Surrogate-model predictions

{"compound": "Li(110) [Im3̄m] with a Pt₂Si(101) [I4/mmm] overlayer", "method": "ML-estimated r2SCAN+rVV10", "work of separation [J m-2]": 2.73}
{"compound": "Co₂B(110) [I4/mcm] with an Y₃Ge₄(001) [Cmcm] overlayer", "method": "ML-estimated r2SCAN+rVV10", "work of separation [J m-2]": 3.49}
{"compound": "KCl(100) [Fm3̄m] with a Lu₂O₃(100) [Ia3̄] overlayer", "method": "ML-estimated r2SCAN+rVV10", "work of separation [J m-2]": 0.91}
{"compound": "BaSrTi₂O₆(110) [I4mm] [perovskite (100)] with an Y₂MoO₆(100) [C2/c] overlayer", "method": "ML-estimated r2SCAN+rVV10", "work of separation [J m-2]": 1.51}
{"compound": "TiSi₂(010) [Cmcm] with a TaSb₂(201̄) [C2/m] overlayer", "method": "ML-estimated r2SCAN+rVV10", "work of separation [J m-2]": 2.11}
{"compound": "Cmce Ba5Sb4(201) on P-4m2 InGaSb2(100) [zincblende (110)]", "method": "ML-estimated r2SCAN+rVV10", "work of separation [J m-2]": 0.98}
{"compound": "ZnSe(110) [F4̄3m] with an AgCuS(010) [Cmcm] overlayer", "method": "ML-estimated r2SCAN+rVV10", "work of separation [J m-2]": 0.52}
{"compound": "I4/mmm WSi2(001) on R-3m NaTlO2(10-14)", "method": "ML-estimated r2SCAN+rVV10", "remark": "this method failed a lab check: work of separation", "work of separation [J m-2]": 3.58}
{"compound": "GeTe(112̄0) [R3m] with an AgInSe₂(110) [I4̄2d] overlayer", "method": "ML-estimated r2SCAN+rVV10", "work of separation [J m-2]": 0.65}
{"compound": "CoF₂(100) [P4₂/mnm] with a MgSe₂(100) [Pa3̄] overlayer", "method": "ML-estimated r2SCAN+rVV10", "work of separation [J m-2]": 1.04}
{"compound": "NiS(112̄0) [R3m] with a SrGa₄(101) [I4/mmm] overlayer", "method": "ML-estimated r2SCAN+rVV10", "work of separation [J m-2]": 1.62}
{"compound": "Bi₂GeTe₄(0001) [R3̄m] with a Ta₂Si(112) [I4/mcm] overlayer", "method": "ML-estimated r2SCAN+rVV10", "remark": "this method failed a lab check: work of separation", "work of separation [J m-2]": 2}
{"compound": "RbO(001) [Immm] with a CuInS₂(101) [I4̄2d] overlayer", "method": "ML-estimated r2SCAN+rVV10", "work of separation [J m-2]": 0.37}
{"compound": "brookite-structured TiO₂(110)–Rh(111) interface", "method": "ML-estimated r2SCAN+rVV10", "remark": "this method failed a lab check: a work of adhesion's change between two substrates", "work of separation [J m-2]": 1.23}
{"compound": "Sn-ended Zr₂SnC(0001)–In(101) interface", "method": "ML-estimated r2SCAN+rVV10", "remark": "this method has passed no lab check, and failed one on pairs that react", "work of separation [J m-2]": 1.42}
{"compound": "ZnV₂O₆(101̄) [C2/m] with an InN(0001)B [P6₃mc] overlayer", "method": "ML-estimated r2SCAN+rVV10", "work of separation [J m-2]": 0.9}
{"compound": "CuAl₂(211) [I4/mcm] with a Mo(100) [Im3̄m] overlayer", "method": "ML-estimated r2SCAN+rVV10", "work of separation [J m-2]": 4.15}
{"compound": "Ta₂B(101) [I4/mcm] with a TaSb₂(101̄) [C2/m] overlayer", "method": "ML-estimated r2SCAN+rVV10", "work of separation [J m-2]": 2.47}
{"compound": "Ta(100) [Im3̄m] with a V₂B₃(010) [Cmcm] overlayer", "method": "ML-estimated r2SCAN+rVV10", "work of separation [J m-2]": 5.05}
{"compound": "LaOCl(001) [P4/nmm] with a Mo₂N(100) [I4₁/amd] overlayer", "method": "ML-estimated r2SCAN+rVV10", "remark": "this method failed a lab check: work of separation", "work of separation [J m-2]": 0.7}
{"compound": "LiNbO₂(0001) [P6₃/mmc] with a LiTa₃O₈(110) [C2/c] overlayer", "method": "ML-estimated r2SCAN+rVV10", "work of separation [J m-2]": 0.84}
{"compound": "LaGa₂(0001) [P6/mmm] with a VN(100) [Fm3̄m] overlayer", "method": "ML-estimated r2SCAN+rVV10", "work of separation [J m-2]": 1.93}
{"compound": "AlInN₂(100) [Pmc2₁] [wurtzite (11-20)] with a TiIr₃(110) [Pm3̄m] overlayer", "method": "ML-estimated r2SCAN+rVV10", "remark": "this method failed a lab check: work of separation", "work of separation [J m-2]": 2.7}
{"compound": "Ni₃S₂(101̄1) [R32] with a LiPd(101̄0) [P6̄m2] overlayer", "method": "ML-estimated r2SCAN+rVV10", "work of separation [J m-2]": 2.28}
{"compound": "La₂O₃(0001) [P3̄m1] with a Nb₃Sn(111) [Pm3̄n] overlayer", "method": "ML-estimated r2SCAN+rVV10", "remark": "this method failed a lab check: work of separation", "work of separation [J m-2]": 1.84}
{"compound": "ScSe(100) [Fm3̄m] with a TaAs(001) [I4₁md] overlayer", "method": "ML-estimated r2SCAN+rVV10", "work of separation [J m-2]": 2.02}
{"compound": "SrMg₂As₂(0001) [P3̄m1] with an InAs(111)A [F4̄3m] overlayer", "method": "ML-estimated r2SCAN+rVV10", "work of separation [J m-2]": 0.86}
{"compound": "BN(0001) [P6₃/mmc] with a PbTi₃O₇(001) [P2₁/m] overlayer", "method": "ML-estimated r2SCAN+rVV10", "work of separation [J m-2]": 0.38}
{"compound": "MoSi₂(101)–CuAu(101) interface", "method": "ML-estimated r2SCAN+rVV10", "remark": "this method has passed no lab check, and failed one on pairs that react", "work of separation [J m-2]": 2.94}
{"compound": "Fm-3m ScB12(111) on P-3m1 MgBr2(0001)", "method": "ML-estimated r2SCAN+rVV10", "remark": "this method failed a lab check: work of separation", "work of separation [J m-2]": 0.28}
{"compound": "PdS₂(001) [Pbca] with a NbPd₃(001) [I4/mmm] overlayer", "method": "ML-estimated r2SCAN+rVV10", "remark": "this method failed a lab check: work of separation", "work of separation [J m-2]": 2.36}
{"compound": "Cr₃C₂(100) [Pnma] with a Ta₂B(001) [I4/mcm] overlayer", "method": "ML-estimated r2SCAN+rVV10", "work of separation [J m-2]": 5.27}